ML estimates for possibly hypothetical materials (not calculations).

AgV4(PO4)6 in No. 2 by ML-r2SCAN -> elastic shear modulus 50 GPa
SrMg6Be3Al2S13 in P-1 by ML-r2SCAN -> mh* 2.2 m_e
rubidium thallium calcium chloride (Rb3Tl3CaCl8) in No. 166 by ML-r2SCAN+rVV10 -> mh* 3 m_e
GaAl2BO6 in No. 33 by ML-r2SCAN -> estimated bandgap energy 5.2 eV
K3SrTaSO8 in No. 12 by ML-r2SCAN -> me* 1.3 m_e
monolayer InSe on Ag(110) by ML-r2SCAN+rVV10 -> work per unit area to rigidly separate the interface 0.6 J/m²
C2/m Sc2Si2O7(010) on F-43m InAs(110), fit 2 by ML-r2SCAN+rVV10 (remark: this method failed a lab check) -> work per unit area to separate the interface into two free surfaces 0.6 J/m²
intermetallic Sc4Pt2Zn3 in No. 164 by ML-r2SCAN -> heat of formation -0.8 eV atom⁻¹